Estimated by a model fitted to DFT

monoclinic HfO2 (space group P21/c), Ba on Hf's site next to Fe on Hf's site by ML-estimated DFT-HSE06 (remark: shallow levels aren't counted) -> ε(+/0) − E_v 0.57 eV